Surrogate-model predictions

Calculations on the TiSi2 (010) (Fddd)/orthorhombic Cu2SnTe3 (010) interface with ML-r²SCAN+rVV10 yield a work of separation of 1.46 J m⁻². With ML-r²SCAN+rVV10, we obtain for Fd-3m ZnAl2O4(110) on F-43m LiAlSi(110) a work of separation of 1.76 J m⁻². With ML-r²SCAN+rVV10, we obtain for the L10 MnPt (001)/zinc-blende BeTe (100) interface (remark: this method failed a lab check: work of separation) a work of separation of 1.92 J m⁻². With ML-r²SCAN+rVV10, we obtain for the cubic PtSn2 (110)/trigonal CaMg2N2 (0001) interface (remark: this method failed a lab check: work of separation) a work of separation of 0.87 J m⁻².